# ML estimates (not simulated directly)

1. Ni6PtAs (space group P-6m2): ML-r2SCAN unscreened intraband plasma energy 3.57 eV
2. Ti2GaN MAX phase: ML-r2SCAN ε2 at 3 eV excluding the intraband (Drude) term 13.3
3. In2Ga6RuPb3S4 (space group P-3m1): ML-r2SCAN ε2 at 1 eV excluding the intraband (Drude) term 11.3
4. Al12GaCu46Si3PAu (space group P-3m1): ML-r2SCAN luminous transmittance T_lum for a 10 nm thin film 31.8 %
5. Zr3ScTaCu8Mo3 (space group R3m): ML-r2SCAN longitudinal sound velocity 5.30 km/s
6. CdHfN2 (space group P42212): ML-r2SCAN shifted to the HSE06 gap + SOC long-wavelength Δn 0.052
7. Na2Ge2Te3Ru3S8 (space group P21/c): ML-r2SCAN bulk modulus (K) 42 GPa
8. scandium tin oxide Sc2Sn2O7 (space group Fd-3m): ML-r2SCAN+rVV10 theoretical density 5.71 g/cm3
9. manganese ruthenium germanide MnRu3Ge (space group P21): ML-r2SCAN Js 0.004 T
10. ScFe2CoC (space group Pmmn): ML-r2SCAN reflectance dip wavelength 490 nm
11. SrLa5 intermetallic (space group Cmmm): ML-r2SCAN perceptual lightness L* 86.7
12. Sc2Sr3 intermetallic (space group P4/mmm): ML-r2SCAN (remark: probably metallic, and in good metals electrons carry most of the heat) minimum lattice thermal conductivity κ_min 0.350 W m⁻¹ K⁻¹
13. barium palladium indium antimonide Ba3Pd6In2Sb (space group P-3m1): ML-r2SCAN E_coh 3.86 eV atom⁻¹
14. cobalt hafnium magnesium oxide Co2HfMgO6 (space group P2): ML-r2SCAN+U+rVV10 total magnetic moment per atom 0.000 μB/atom
15. tantalum carbide Ta4C3 (space group Cmmm): ML-r2SCAN 66 component of the elastic stiffness tensor in Voigt notation 164.1 GPa
16. mercury platinum bromide HgPt3Br10 (space group Cmce): ML-r2SCAN+rVV10 energy difference between the first and second conduction bands 0.00 eV